According to ML-r2SCAN shifted to the HSE06 gap, monoclinic NaOs2F9 [Pm] has an onset of direct absorption at 1 per μm of 2.35 eV.